ML-DFT (r2SCAN) predicts that the (010) MoMg₃N₄ surface [Pmn2₁] (from the bulk band edges) has an ionization potential of 5.14 eV. ML-hybrid DFT (HSE06) gives the (001) Zr₂Y₂CaBa₂O₁₀ surface [P1] (from the bulk band edges) an ionization potential of 5.15 eV. ML-hybrid DFT (HSE06) predicts that the (110) surface of Cs6Rb2Zr3PtBr24 [P1] (from the bulk band edges) has an ionization potential of 6.82 eV. ML-hybrid DFT (HSE06) predicts that the (107) Hg₂CaSe₃ surface [Imm2] (from the bulk band edges) has an ionization potential of 6.03 eV. ML-r2SCAN+U gives the (110) surface of K2ZrO3 [Cmc21] (from the bulk band edges) an ionization potential of 4.10 eV. ML-DFT (r2SCAN) gives the (21-34) surface of TlIrF6 [R-3] (from the bulk band edges) an ionization potential of 7.19 eV. ML-hybrid DFT (HSE06) gives the (100) FeGaSrSe₄ surface [P4/nbm] (from the bulk band edges) an ionization potential of 6.55 eV. ML-hybrid DFT (HSE06) gives the (100) C₉H₁₄N₂O₇ surface [P2₁] (from the bulk band edges) an ionization potential of 6.88 eV. ML-r2SCAN+rVV10 predicts that the (102) Ga₂Se₅ surface [P2₁2₁2] (from the bulk band edges) has an ionization potential of 5.68 eV. ML-DFT (r2SCAN) predicts that the (100) surface of GeV4S8 [F-43m] (from the bulk band edges) has an ionization potential of 5.38 eV. ML-hybrid DFT (HSE06) gives the (010) molybdenum(VI) oxide surface [P2₁2₁2₁] (from the bulk band edges) an ionization potential of 9.34 eV. ML-DFT (r2SCAN) predicts that the (010) iron arsenic sulfide surface [P2₁/c] (from the bulk band edges) has an ionization potential of 5.36 eV. ML-DFT (r2SCAN) gives the (010) surface of CuGaSeS [Cc] (from the bulk band edges) an ionization potential of 5.19 eV. ML-hybrid DFT (HSE06) predicts that the (211) Cs₄Te₃Se surface [Pbam] (from the bulk band edges) has an ionization potential of 3.64 eV. ML-hybrid DFT (HSE06) predicts that the (100) SrSi₄O₉ surface [Ima2] (from the bulk band edges) has an ionization potential of 8.95 eV. ML-DFT (r2SCAN) gives the (011̄) GaAl₄S₃F₉ surface [P1̄] (from the bulk band edges) an ionization potential of 7.95 eV. ML-DFT (r2SCAN) predicts that the (10-2) surface of La2SiO5 [P21/c] (from the bulk band edges) has an ionization potential of 6.19 eV. ML-DFT (r2SCAN) predicts that the (010) calcium pyrotantalate surface [Cmc2₁] (from the bulk band edges) has an ionization potential of 7.00 eV. ML-hybrid DFT (HSE06) gives the (011) Sr₇Si₆Ge₈C₇ surface [P2₁2₁2₁] (from the bulk band edges) an ionization potential of 3.86 eV. ML-hybrid DFT (HSE06) predicts that the (10-17) surface of Tl3Ce3US8 [R-3m] (from the bulk band edges) has an ionization potential of 5.19 eV. ML-hybrid DFT (HSE06) gives the (101) KNaSr₂NiH₁₂Ir surface [P2₁] (from the bulk band edges) an ionization potential of 4.19 eV. ML-r2SCAN+rVV10 predicts that the (010) PbZnKAs₂ surface [P1̄] (from the bulk band edges) has an ionization potential of 3.54 eV. ML-hybrid DFT (HSE06) predicts that the (101) Te₄GeSe₅ surface [I4] (from the bulk band edges) has an ionization potential of 5.37 eV. ML-r2SCAN+U gives the (001) CoSr₄SbO₈ surface [Cmmm] (from the bulk band edges) an ionization potential of 4.57 eV. ML-r2SCAN+U+rVV10 predicts that the (112̄0) BiVMnBr₇ surface [P321] (from the bulk band edges) has an ionization potential of 6.19 eV. ML-hybrid DFT (HSE06) predicts that the (011) Al₃NbTa₂O₉ surface [Pcca] (from the bulk band edges) has an ionization potential of 4.43 eV. ML-DFT (r2SCAN) predicts that the (110) InLa₃LiP₃O₁₄ surface [C222₁] (from the bulk band edges) has an ionization potential of 6.51 eV. ML-r2SCAN+rVV10 predicts that the (202̄1) germanium diiodide surface [P6₃/mmc] (from the bulk band edges) has an ionization potential of 5.79 eV. ML-hybrid DFT (HSE06) predicts that the (001) surface of Fr2ZnO2 [I4/mmm] (from the bulk band edges) has an ionization potential of 3.20 eV. ML-DFT (r2SCAN) predicts that the (201̄) surface of AcH(CN₂) [P2₁/m] (from the bulk band edges) has an ionization potential of 5.34 eV. ML-r2SCAN+U predicts that the (012̄) W₃Zn₄CaO₁₂ surface [P1̄] (from the bulk band edges) has an ionization potential of 5.05 eV. ML-r2SCAN+U gives the (221) ReO3-type iron(III) fluoride surface [Pm3̄m] (from the bulk band edges) an ionization potential of 11.09 eV.